Estimates, from a fitted model

Each compound, then its ML-estimated effective electron mass [m₀]
Li2PdO3 = 1.4
LiBi3Te3I4 = 0.26
KCdP = 0.11
KCdSb = 0.09
KZn4Si3P7 = 0.43
Sm2CdSe4 = 0.22
MnCdGa2S5 = 0.40
Ga3CuSe4 = 0.12
Si0.3Ga0.7 = 0.20
Hg0.25Cd0.75Ga2Se4 = 0.15
Bi6SnSe10 (R-3m) = 0.16
AgFe5S8 = 2.0
Rb3In4Hg3As4P3 = 0.075